Calculated results with some random noise added

approximate HSE predicts that a Mo-on-In substitution paired with a missing In atom in cubic In₂O₃ (remark: the host may rearrange around Mo_In–v_In(+3)) has a pair binding energy for (Mo_In–v_In)³⁺ from Mo_In³⁺ + v_In⁰ (positive means attraction) of 1.14 eV.
approximate HSE gives C on O's site next to interstitial F in monoclinic ZrO2 in P21/c (remark: C_O–F_i(+3) can rearrange into a lower defect; C_O–F_i can rearrange into a lower defect; F_i can rearrange into a lower defect) a pair binding energy for Fermi energy at mid-gap (positive means attraction) of 2.35 eV.
approximate HSE gives Mg on Hf's site next to a vacancy of O in monoclinic HfO2 in P21/c (remark: the host may rearrange around Mg_Hf–v_O(+2)) a pair binding energy for (Mg_Hf–v_O)²⁺ from Mg_Hf⁰ + v_O²⁺ (positive means attraction) of 1.17 eV.
approximate HSE gives a Ge-on-Ga substitution paired with a N-on-O substitution in β-Ga₂O₃ an ε(+/2+) − Ev of 0.7 eV.